Estimated by a model fitted to DFT

monoclinic HfO2 (P21/c, monoclinic), complex formed by Ca replacing Hf and N at an interstitial site | surrogate HSE06 (remark: shallow levels aren't counted) | (0/-) acceptor level above the valence band 2.5 eV
m-ZrO2, complex formed by Ge replacing Zr and In replacing Zr | surrogate HSE06 | binding energy (Fermi level at the host's own trapped hole's level, positive = bound) 0.27 eV